Crystal; Space group; System; Method; Remark; Result
orthorhombic CaCd2Ge2O7; Cmcm; H in an interstitial position; an ML model of the study of a defect (r2SCAN, against HSE06's band edges, with one trapped carrier's self-interaction removed); further charges may be stable; mid-gap defect formation energy in the most favourable chemical-potential limit -0.27 eV
monoclinic Mn3V3Se2O16; Cm; -; ML-r2SCAN+U; -; effective mass (holes) 6.9 m₀
Nd2B5; C2/c; -; ML-r2SCAN meta-GGA; -; plasma frequency ωp 1.98 eV
orthorhombic Gd3NbO7(010) with a rhombohedral MgPSe3(0001) overlayer; -; -; ML-r2SCAN+rVV10 with HSE06 band edges; 4f levels left out; valence band offset of MgPSe3 with respect to Gd3NbO7 0.21 eV
monolayer ZrS2 on Ni(100); -; -; ML-r2SCAN+rVV10 with HSE06 band edges; this method failed a lab check; ΦBn 0.54 eV
interface between AuTc and a-SiO2; -; -; ML-r2SCAN meta-GGA; "a learned potential made the glass; this method failed a lab check"; Φm,eff 4.54 eV
KTaO3/LaxY1−xLuO3 (x = 0.5) heterojunction on a (001) AgNbO3 substrate; -; -; an ML model of a dielectric-dependent hybrid+SOC; this method failed a lab check; valence band offset of KTaO3 with respect to La0.5Y0.5LuO3 -0.68 eV
rhombohedral Ta2MoGa6; R-3m; -; ML-r2SCAN meta-GGA; -; bulk elastic modulus 153 GPa